Predictions of a model fitted to DFT for real and hypothetical materials (not simulated directly)

Ca2LaTaO6 (P-1), (1-11) surface, from the bulk band edges by ML-DFT (r2SCAN) -> ionisation energy 6.10 eV
amorphous Ta54Al46 oxide by ML-r²SCAN+rVV10 (remark: a learned potential made the glass) -> formation energy -3.09 eV/atom
Ga$_2$O$_5$ (No. 82), (110) surface plane by ML-RPBE -> RPBE-calculated hydrogen adsorption energy ΔE_H* -0.63 eV
Cd$_{0.5625}$Mg$_{0.4375}$Se$_{0.6875}$Te$_{0.3125}$/AlGaSb (81.25% Al) interface, coherently strained to (110)-oriented GaSb by ML-HSE06+SOC (remark: this method failed a lab check) -> valence band offset ΔE$_v$ (positive if lower in the second layer) -1.28 eV
CaZrWO$_6$ (No. 14) by ML-DFT (r2SCAN) -> conduction-band effective mass 4.1 mₑ
Ca4ZrTi3Si4O20 (P-1), (001) surface by ML-DFT (r2SCAN) -> γ$_{surf}$ 0.97 J m-2
Sr$_{10}$Si$_6$F (No. 121) by ML-DFT (r2SCAN) -> formation energy per atom -0.78 eV/atom
LaGa$_2$ on top of Si(001), with segregated P by ML-r²SCAN with HSE06 band edges (remark: this method failed a lab check) -> electron injection barrier 0.22 eV
V$_3$SO$_6$ (No. 146), point defect v$_\text{O}^{0}$, oxygen-rich environment by ML-DFT (r2SCAN) -> formation energy E$_f$ 4.15 eV
BaSnS$_2$ (No. 62), point defect Nb$_\text{Sn}$ by ML-hybrid DFT (HSE06) (remark: further charges may be stable) -> donor level (0/+1) above E$_v$ 0.96 eV
ordered Ta$_{0.5}$Nb$_{0.5}$Co (No. 123) by ML-DFT (r2SCAN) -> modulus of rigidity (G) 84 GPa
In0.125Ga0.875N/ZnO on ZnO(0001) by ML-HSE06+SOC (remark: this method failed a lab check) -> valence band offset ΔE$_v$ (positive if lower in the second layer) 0.06 eV
Na$_2$InGeO$_3$V (No. 31) by ML-DFT (r2SCAN) -> conduction-band effective mass 1.37 mₑ
Ca2GeZrO6 (P21/c) by ML-r²SCAN+U -> conduction-band effective mass 1.14 mₑ
CuTe on ZnSe(110) by ML-DFT (r2SCAN) -> interfacial energy 0.58 J m-2
SiPF (No. 156) by ML-r²SCAN+rVV10 -> hole mass 0.82 mₑ
amorphous Si64Fe36 oxide by ML-r²SCAN+rVV10 (remark: a learned potential made the glass) -> elastic modulus 62 GPa
As$_2$S$_3$ (arsenious sulfide) (No. 14), point defect As$_\text{i}$ by ML-DD-RSH-CAM (remark: further charges may be stable) -> donor level (0/+1) above E$_v$ 2.28 eV
YScO3/YGa0.25Lu0.75O3 on Ba0.5Pb0.5TiO3(001) by an ML model of a dielectric-dependent hybrid+SOC (remark: this method failed a lab check) -> valence band offset ΔE$_v$ (positive if lower in the second layer) -0.29 eV
Ba$_2$SnO$_4$(001) [I4/mmm]/Ca$_4$Sb$_2$O(001) [I4/mmm] heterojunction by ML-r²SCAN+rVV10 with HSE06 band edges -> valence band offset ΔE$_v$ (positive if lower in the substrate) -3.38 eV
Cs$_3$LiVBiO$_7$ (No. 3) by ML-hybrid DFT (HSE06) -> high-frequency dielectric constant ε$_∞$ 3.06
AgZnVO4 (P21/c), Sr on Ag's site, in the growth that favours it most by ML-r²SCAN with HSE06 band edges (remark: further charges may be stable) -> defect formation energy with E$_F$ halfway between the VBM and CBM 1.05 eV
melilite-type Ba$_2$MgGe$_2$O$_7$, point defect Cl$_\text{O}$, in the growth limit that most favours this defect by ML-r²SCAN with HSE06 band edges (remark: further charges may be stable) -> defect formation energy with E$_F$ halfway between the VBM and CBM 1.25 eV
Rb3NaRuBr6 (P31m), Rb vacancy by ML-DD-RSH-CAM (remark: further charges may be stable) -> acceptor level (-1/0) above E$_v$ 2.02 eV
Cd$_4$V$_6$ON$_{12}$ (No. 217), point defect N$_\text{i}$ by ML-hybrid DFT (HSE06) (remark: further charges may be stable) -> acceptor level (-1/0) above E$_v$ 1.91 eV
(Al$_2$O$_3$)$_{0.309}$(SiO$_2$)$_{0.529}$(P$_2$O$_5$)$_{0.162}$ glass by ML-DFT (r2SCAN) (remark: a learned potential made the glass) -> total dielectric constant (electronic + ionic) 4.82
Rb$_2$Zn$_3$SiAs$_4$ (No. 21), (010) surface plane by ML-DFT (r2SCAN) -> ionisation energy 1.51 eV
GaAs/GaAs0.9375P0.0625 on In0.125Al0.875As(001) by ML-HSE06+SOC (remark: this method failed a lab check) -> conduction band offset ΔE$_c$ (positive if lower in the first layer) 0.03 eV
Ni4In3Bi2Sb (P3m1) by ML-DFT (r2SCAN) -> modulus of rigidity (G) 34.5 GPa
ErMn$_2$B$_6$ (No. 71), (103) surface plane by ML-DFT (r2SCAN) -> ΔE_N* (r2SCAN) -1.25 eV
Sc$_2$Al$_2$Ga$_2$CoSn (No. 123), (113) surface plane by ML-DFT (r2SCAN) -> E$_{vac}$ − E$_F$ 4.14 eV
ordered Hg$_{0.25}$Cd$_{0.75}$Te (No. 215), Cd_Hg + Hg_Cd antisite pair, charge: 0 by ML-r²SCAN+rVV10 -> energy cost of swapping two nearby atoms 0.00 eV